# Surrogate-model predictions for real and hypothetical materials (not simulated directly)

ML-HSE06 + spin-orbit coupling gives In0.125Al0.3125Ga0.5625P/GaP on GaAs(110) (remark: this method failed a lab check) a VBO (In₀.₁₂₅Al₀.₃₁₂₅Ga₀.₅₆₂₅P relative to GaP) of -0.2 eV.